Estimated by a model fitted to DFT

formula, functional, remark, work of separation [J/m²]
Fd-3m Ge(100) on P4/nmm ThOS(001), ML-predicted r²SCAN+rVV10, -, 1
RuB2(001) deposited on CaAg(111), ML-predicted r²SCAN+rVV10, -, 3
AlPO4(10−12) with a Ce(111) overlayer, ML-predicted r²SCAN+rVV10, this method failed a lab check: a work of adhesion's change between two substrates, 1.7
Cs2O(0001) deposited on Ba2PbO4(110), ML-predicted r²SCAN+rVV10, -, 0.5